Estimates from a network trained on simulations (not simulated directly).

* GeOsS(100) (space group P2₁/c), from the bulk band edges: ML-r2SCAN+rVV10 valence band maximum below the vacuum level 5.25 eV
* AlRh₄Zr₂Mg (space group R3̄m): ML-r2SCAN plasma frequency ωp 3.85 eV
* CdCs₆Br₈ (space group Fm3̄m): ML-r2SCAN clamped-ion permittivity ε∞ computed with the r2SCAN functional 2.54
* glassy gallium-titanium-carbon (68 at.% Ga, 17 at.% Ti and 15 at.% C, density 2.222 g/cm³): ML-r2SCAN+rVV10 (remark: a learned potential made the glass) ΔEf 0.01 eV per atom